| Crystal | Functional | Remark | Predicted optical band gap E_g from the Tauc plot [eV] |
|---|---|---|---|
| glassy Si0.39B0.31Al0.3OxNy (N/(N+O) = 0.62) | ML-r²SCAN with HSE06's shift | a learned potential made the glass; this method failed a lab check | 4.81 |
| glassy Zn0.59Si0.24W0.17O1.58 | ML-r²SCAN with HSE06's shift | a learned potential made the glass; this method failed a lab check | 4.18 |
| glassy Ge0.88La0.07Al0.05OxNy (N/(N+O) = 0.5) | ML-r²SCAN with HSE06's shift | a learned potential made the glass; this method failed a lab check | 3.45 |
| (PbO)0.635(Nb2O5)0.198(TeO2)0.12(SiO2)0.048 glass | ML-r²SCAN with HSE06's shift | a learned potential made the glass; this method failed a lab check | 3.64 |
| glassy Si0.79Ca0.09Al0.06B0.06OxNy (N/(N+O) = 0.28) | ML-r²SCAN with HSE06's shift | a learned potential made the glass; this method failed a lab check | 5.58 |
| amorphous Sn13Te87 | ML-r²SCAN with HSE06's shift | a learned potential made the glass; this method failed a lab check | 0.29 |
| amorphous B66Pt34 oxynitride with 40% N | ML-r²SCAN with HSE06's shift | a learned potential made the glass; this method failed a lab check | 3.33 |
| glassy As6Se94 | ML-r²SCAN with HSE06's shift | a learned potential made the glass; this method failed a lab check | 1.47 |
| glassy Te0.63Bi0.25Zr0.07Hf0.05O1.875 | ML-r²SCAN with HSE06's shift | a learned potential made the glass; this method failed a lab check | 3.62 |
| glassy Ga0.8Al0.13Y0.07O1.5 | ML-r²SCAN with HSE06's shift | a learned potential made the glass; this method failed a lab check | 3.69 |
| amorphous Si56B27Mg17 oxynitride with 67% N | ML-r²SCAN with HSE06's shift | a learned potential made the glass; this method failed a lab check | 4.80 |
| glassy Si0.6Mg0.4OxNy (N/(N+O) = 0.23) | ML-r²SCAN with HSE06's shift | a learned potential made the glass; this method failed a lab check | 5.37 |
| glassy Ta0.81Ti0.11Na0.08O2.285 | ML-r²SCAN with HSE06's shift | a learned potential made the glass; this method failed a lab check | 4.51 |
| glassy Sn0.35In0.27Hf0.2Na0.18O1.595 | ML-r²SCAN with HSE06's shift | a learned potential made the glass; this method failed a lab check | 3.03 |
| amorphous Ge37Hf33Pb18Si12 oxide | ML-r²SCAN with HSE06's shift | a learned potential made the glass; this method failed a lab check | 4.59 |
| glassy Si0.63K0.25Zr0.12O1.625 | ML-r²SCAN with HSE06's shift | a learned potential made the glass; this method failed a lab check | 5.90 |
| glassy Ga0.36Si0.37Ta0.27O1.955 | ML-r²SCAN with HSE06's shift | a learned potential made the glass; this method failed a lab check | 5.10 |
| amorphous Se36Ge10S54 | ML-r²SCAN with HSE06's shift | a learned potential made the glass; this method failed a lab check | 1.98 |
| amorphous Nb81Si19 oxide | ML-r²SCAN with HSE06's shift | a learned potential made the glass; this method failed a lab check | 4.26 |
| amorphous Ge22Sn6Se72 | ML-r²SCAN with HSE06's shift | a learned potential made the glass; this method failed a lab check | 1.56 |
| amorphous Bi59Al41 oxide | ML-r²SCAN with HSE06's shift | a learned potential made the glass; this method failed a lab check | 3.43 |
| amorphous B43Ge22S21Se14 | ML-r²SCAN with HSE06's shift | a learned potential made the glass; this method failed a lab check | 1.66 |
| glassy Si0.66Ba0.24P0.1O1.81 | ML-r²SCAN with HSE06's shift | a learned potential made the glass; this method failed a lab check | 6.55 |
| glassy Hf0.59Si0.26P0.15O2.075 | ML-r²SCAN with HSE06's shift | a learned potential made the glass; this method failed a lab check | 5.93 |
| glassy Si0.6Te0.4O2 | ML-r²SCAN with HSE06's shift | a learned potential made the glass; this method failed a lab check | 3.92 |
| glassy S45Sb24W31 | ML-r²SCAN with HSE06's shift | a learned potential made the glass; this method failed a lab check | 1.62 |
| glassy Hf0.6Al0.28Si0.12O1.86 | ML-r²SCAN with HSE06's shift | a learned potential made the glass; this method failed a lab check | 5.72 |
| glassy Ge11Se47Te42 | ML-r²SCAN with HSE06's shift | a learned potential made the glass; this method failed a lab check | 0.89 |
| amorphous Hf61Ga39 oxide | ML-r²SCAN with HSE06's shift | a learned potential made the glass; this method failed a lab check | 5.10 |
| glassy Si0.58Y0.24B0.1Zr0.08OxNy (N/(N+O) = 0.16) | ML-r²SCAN with HSE06's shift | a learned potential made the glass; this method failed a lab check | 4.89 |
| amorphous B44Mo38Hf11Mg7 oxide | ML-r²SCAN with HSE06's shift | a learned potential made the glass; this method failed a lab check | 4.25 |
| amorphous Si75Zr25 oxynitride with 68% N | ML-r²SCAN with HSE06's shift | a learned potential made the glass; this method failed a lab check | 3.57 |